# Machine-learning estimates for materials that may not exist (not simulated directly)

Crystal, Symmetry, System, Functional, Remark, Result
a-Hf₀.₄₃In₀.₃₉Sn₀.₁₄W₀.₀₄O₁.₈₄₅, -, -, ML-r²SCAN+rVV10, a learned potential made the glass, Young modulus 122 GPa
PdPt₄Al₅, "P4/mmm, tetragonal", -, ML-DFT-r2SCAN, -, formation energy from the elements -1.01 eV per atom
V₂H on a GaN(101̄0) substrate, -, -, ML-r²SCAN with HSE06 band edges, this method failed a lab check, electron Schottky barrier 0.73 eV
LaMoN₃, "Cm, monoclinic", "La–Mo antisite pair, charge: 0", ML-DFT-r2SCAN, -, E_f (close antisite pair) 4.46 eV